Estimates, from a fitted model

# ML-estimated bandgap [eV]; ML-estimated characteristic Debye temperature [K]; ML-estimated volume per atom V₀ [Å³]
CsZn₄Tm₅Te₁₂ = 1.27 166 31.5
Cd₃O₄ = 2.01 303 13.53
Nd₃B(SeO)₃ = 2.02 265 19.68
Yb₀.₉₅Sc₀.₀₅O₂ = 3.26 393 12.24
Na₂Mg₀.₁Zn₀.₉Ge₂S₆ = 3.04 253 23.0
BiH₆CN₃F₄ = 4.13 271 10.33
CsLiSe = 3.23 189 29.4
AgSb₀.₉₆Ge₀.₀₄Se₂ = 0.85 178 24.5
Y₂Fe₀.₁₂Pd₁.₈₈O₇ (space group Fd-3m, cubic) = 1.31 485 11.65
Co₂Te₂(SiTe₃) = 0.39 244 23.4
Zr2PtS6 = 1.35 253 20.9
Li₅AuS₄ = 2.47 292 17.32
InGaCu2S2.4Te1.6 = 1.51 253 23.0
Sr₂.₇Ca₀.₃Se₃ClO₈ = 4.53 295 16.55
RbMgCl₀.₉I₂.₁ = 5.26 147 34.7
K₂CuSe₂ = 1.51 201 28.2
RbEuI3 = 2.67 116 46.0
Cl6In2K2 = 3.38 167 29.3
B₃PW₃O₁₃ = 2.08 458 11.22
K0.2Cs0.8BC3F5 = 5.95 183 15.84
Gd₂ZnF₈ = 8.41 335 12.77
BaSi0.98Fe0.02O3 (space group Pm-3m) = 4.11 443 14.67
Li12La2Pb3O12 = 3.46 398 12.17
K₃AgPt₃S₈ = 1.57 193 23.2
Ba₀.₉₆Ca₀.₀₄BeH₄Se₄ = 3.19 193 20.2
SmGdAsO (space group P4/nmm, tetragonal) = 0.99 263 20.8
HV₂I₃O₁₃ = 2.38 282 13.55
La₁.₅₈B₀.₄₂O₃ = 5.15 371 15.12
Li₄Y₄TaInO₁₂ = 4.76 467 12.06
Al₀.₁₅Ga₀.₈₅CuSe₂ = 1.79 264 21.7
Sr₀.₉La₀.₁TiO₃ = 3.27 519 12.03
Ba₀.₁₄Sr₀.₈₆WO₄ = 4.78 304 14.74